Surrogate-model predictions for real and hypothetical materials (not first-principles results).

| Formula | Space group | System | Functional | Remark | Result |
|---|---|---|---|---|---|
| tetragonal ordered KPd2Sn0.5Si1.5 | P-4m2 | - | ML-r2SCAN | - | daylight transmittance of a 10 nm film 43.9 % |
| Ca3Ag2Sn | Cmmm | - | ML-r2SCAN | - | E-modulus 57 GPa |
| La8Zr3Co5Te12 | Cmm2 | (110) surface | ML-r2SCAN+rVV10 | - | tensile surface stress τ averaged over in-plane directions 0.46 N/m |
| LuCoGe | P4/nmm | - | ML-r2SCAN | - | cohesive energy of the solid 4.93 eV atom⁻¹ |
| hexagonal YRh6Si4 | P-6m2 | - | ML-r2SCAN | - | ρλ figure of merit along the worst transport axis 24.1 ×10⁻¹⁶ Ω m² |
| monoclinic ZnAlO(PO4) | P2_1/c | - | ML-r2SCAN shifted to the HSE06 gap | - | predicted optical absorption onset relative to E_g 0.832 eV |
| SrNi2O3 | Immm | - | ML-PBE0, of the electrons alone, at long wavelengths | - | refractive index 2.11 |
| triclinic Cs3Mo4O4(AsO4)3 | P1 | - | ML-r2SCAN+U shifted to the HSE06 gap | - | ideal solar cell efficiency for a 0.5 μm thick absorber with direct absorption only 15.9 % |
| hexagonal Zr4GaC2Ge | P-6m2 | - | ML-r2SCAN | - | spectral reflectance R(λ) at 450 nm 44.9 % |
| tetragonal La2TaPt3Si4 | P-4m2 | - | ML-r2SCAN | - | daylight transmittance of a 10 nm film 24.9 % |
| ZrAg3In | Cmcm | - | ML-r2SCAN | - | plasmonic FOM (−Re ε/Im ε) at 633 nm 0.06 |
| hexagonal CoIn6Sn2 | P-62m | - | ML-r2SCAN | - | density of states at the Fermi level 0.388 per eV per atom |
| I4/mmm K2HgO2(001) on F-43m AlSb(110) | - | - | ML-r2SCAN+rVV10 with HSE06 band edges | - | CBO (film − the substrate) 2.00 eV |
| orthorhombic BaCu2As4 | Fddd | - | ML-r2SCAN | - | net magnetization 0.000 μB per atom |
| YSc4NiIrPd3 | P-4m2 | - | ML-r2SCAN | - | ρλ 12.4 ×10⁻¹⁶ Ω m² |
| cubic ZnTePdRh7 | F-43m | - | ML-r2SCAN | - | ε″ (interband, 1.5 eV) 42.7 |
| orthorhombic La6Ga2Ni2GeRh6 | Pmm2 | - | ML-r2SCAN | - | ρλ 26.3 ×10⁻¹⁶ Ω m² |
| rhombohedral Ca4Sb2BrF | R-3m | - | ML-r2SCAN | - | E-modulus 55 GPa |
| a-B14Co11Fe64Zr11 | - | - | ML-r2SCAN | a learned potential made the glass | mean coordination number ⟨r⟩ 12.2 |
| tetragonal Tl9CeTe6 | I4/m | - | ML-r2SCAN+rVV10 | - | Poisson's ratio 0.272 |
| triclinic ordered Sb2Se0.75S2.25 | P-1 | H at an interstitial site (H(i)) | ML-r2SCAN+rVV10, against HSE06's band edges | - | min(E_T − E_V, E_C − E_T) for the deepest defect level 0.50 eV |
| monoclinic MgNi4P4 | C2/m | - | ML-r2SCAN | - | density of states at the Fermi energy including spin-orbit interaction 0.385 per eV per atom |
| NaOCl | Pnma | - | ML-r2SCAN and r2SCAN+rVV10 | - | refractive index anisotropy (Δn) 0.141 |
| CsTi3ReC5N4 | Fm-3m | - | ML-r2SCAN | - | longitudinal wave speed c_L 6.96 km s⁻¹ |